About these data: all values are estimated by a machine-learned model of the named method and are neither calculated nor measured. Some random noise has been added.

With the ML-estimated HSE06 functional, the binding energy (separated minus paired, all defects neutral) for a single Cl atom replacing N paired with the Be-on-Al substitution at nearest-neighbour distance in wurtzite AlN works out to 6.1 eV.
Turning to the 1NN complex of Fe at a site normally held by Si with one Cu atom in an interstitial position in Si2N2O (remark: all defects neutral), the ML-estimated HSE06 defect-defect binding energy amounts to 4.90 eV.
For a defect pair in BN (P63/mmc) with one vanadium atom in an interstitial position next to a single Ni interstitial, ML-estimated HSE06 gives the complex binding energy (sum of the two neutral formation energies minus that of the neutral pair) as about 1.7 eV.
Estimated binding energy (cost of moving the two defects far apart, all species neutral) for the first-neighbour pair formed by the La-on-Ga substitution and the Zn monovacancy in InGaZnO4 (ML-estimated HSE06): 0.68 eV.
Checked the ML-estimated HSE06 defect-defect binding energy for a defect pair in GaSb (F-43m) with a single B atom replacing Ga next to an extra S atom between lattice sites (remark: all defects neutral) and got 0.8 eV.
For the P-on-O substitution in the first coordination shell of an interstitial Mn atom in HfZrO4 (remark: all defects neutral), the defect-defect binding energy expected from ML-estimated HSE06 is about 3.9 eV.
Using ML-estimated HSE06, we find that the pair dissociation energy (energy needed to split the neutral pair into isolated neutral defects) for the nearest-neighbour pair of a single Ca atom replacing Hf and P on the O sublattice in HfO2 (P21/c) is 3.0 eV.
In the ML-estimated HSE06 description of zinc-blende ZnS with a single F atom replacing S sitting right next to interstitial F, the binding energy (neutral pair relative to its separate neutral parts, positive if bound) is about 4.4 eV.
The pair binding strength (energy by which the neutral pair lies below its separate neutral constituents) obtained with ML-estimated HSE06 for substitutional Ba on the B site and interstitial Au on neighbouring sites in cubic BN is 2.62 eV.
For a defect pair in Y2O3 (Ia-3) with a vacancy on the Y sublattice next to one Cl atom in place of a host O atom, ML-estimated HSE06 gives the binding energy (drop in energy from two distant neutral defects to one neutral pair) as 5.9 eV.
